Machine-learning estimates, not calculations

compound & functional & interfacial work of separation [J/m²] \\
\hline
Pm-3m NdB6(111) on Pm-3m BaNbO3(100) & ML-r2SCAN+rVV10 & 1.52 \\